crystal	method	remark	estimated optical band gap (Tauc) [eV]
amorphous Si54Al34Au12 oxynitride with 49% N	ML-r2SCAN with HSE06's shift	a learned potential made the glass; this method failed a lab check	4.27
amorphous Nb20Te80	ML-r2SCAN with HSE06's shift	a learned potential made the glass; this method failed a lab check	0.85
glassy 50.4Al2O3·30.1SiO2·19.5SrO	ML-r2SCAN with HSE06's shift	a learned potential made the glass; this method failed a lab check	5.82
glassy Si34Te21Se25S20	ML-r2SCAN with HSE06's shift	a learned potential made the glass; this method failed a lab check	1.92
amorphous Ag19Te81	ML-r2SCAN with HSE06's shift	a learned potential made the glass; this method failed a lab check	0.33
glassy 59.2TiO2·18.3Nb2O5·22.5GeO2	ML-r2SCAN with HSE06's shift	a learned potential made the glass; this method failed a lab check	4.16
glassy 57CaO·43HfO2	ML-r2SCAN with HSE06's shift	a learned potential made the glass; this method failed a lab check	5.39
amorphous Hf33Y25Si24Zr18 oxynitride with 22% N	ML-r2SCAN with HSE06's shift	a learned potential made the glass; this method failed a lab check	4.04